Properties predicted by machine learning for possibly hypothetical materials (not calculations)

1. V2CaBa2O8 [R-3m], (10-17) face, from the bulk band edges: ML-r2SCAN meta-GGA ionisation energy 6.57 eV
2. single-layer WSe2/Ag (110) interface: ML-r2SCAN+rVV10 with HSE06 band edges (remark: this method failed a lab check) n-type SBH 0.49 eV
3. Sb3Bi6O20 [C2221]: ML-r2SCAN+U estimated electronic band gap 0.00 eV
4. Fe-Hf-Si glass (17 at.% Hf and 11 at.% Si, balance Fe): ML-r2SCAN meta-GGA (remark: a learned potential made the glass; the modulus is about 15% above a fully relaxed glass's) Young's modulus E 138 GPa